Formula  Symmetry  Theory  Remark  Predicted bandgap energy [eV]
triclinic BSb3O6(PO4)2  P1  ML-DD-RSH-CAM with spin-orbit coupling  -  6.3
Hf15H19C2N9O6  P21  ML-HSE06  -  2.4
triclinic Na2CaCuAl2(PSe4)2(SeH)2F4  P-1  ML-HSE06  -  1.8
rhombohedral Pb4SeO3  R-3m  ML-GW (G₀W₀@HSE06)  -  1.6
orthorhombic AgScSe2  Pnma  ML-HSE06+D3  -  1.9
tetragonal BeHfN2  I-42d  ML-GW (G₀W₀@r2SCAN)  -  3.8
monoclinic TmBi4TeIr6S4  P21/m  ML-HSE06  4f levels left out  0.0
trigonal YInSn2Se4S2  P3m1  ML-DD-r2SCANH with spin-orbit coupling  -  0.8
trigonal Ba8Mn3Ta4O24  P-3m1  ML-HSE06  -  3.5
monoclinic Rb2FeCdH6  Cc  ML-HSE06  -  3.1
RbMgMoF6  Imma  ML-HSE06  -  3.9
monoclinic Sr2CaNb3N3O6  Cc  ML-HSE06  -  2.3
monoclinic CaMg2ZnPd2F12  C2  ML-HSE06  -  3.7
CaMgSnAs2  Cmc21  ML-HSE06  -  1.2
hexagonal Sr4Hf2Ag2Ge7C  P63/mmc  ML-HSE06  -  0.0
Ga2Sb7Te17  Cmm2  ML-HSE06  -  0.0
monoclinic Mg3GeO  C2/c  ML-HSE06  -  0.8
Bi3O2SeSCl  P4/nmm  ML-HSE06  -  1.3
ZrTiP4W2O16  C2/c  ML-HSE06  -  1.3
trigonal La14InSi7N3  P312  ML-HSE06  -  0.0
rhombohedral AgHoSe2  R-3m  ML-HSE06+D3  4f levels left out  2.2
rhombohedral Bi3S3O  R3m  ML-HSE06  -  0.0
orthorhombic AgAuF3  Pmmn  ML-HSE06  -  1.3
wurtzite-kesterite Cu2ZnSiS4  -  ML-evGW0  -  2.9
W2O3Se  P-6m2  ML-HSE06  -  1.2
CaPt2C6  Cmmm  ML-HSE06  -  0.0
H3C8N2Cl2F  C2  ML-HSE06  -  4.0
monoclinic TlSc13Te20  C2/m  ML-HSE06  -  0.9
Li4NiN2  Pmm2  ML-HSE06  -  1.6
SrNiRhAs2  I-42m  ML-HSE06  -  0.0
tetragonal SrNb2O5  I-4m2  ML-HSE06  -  0.0
Au(BF4)F  P4/n  ML-HSE06  -  2.3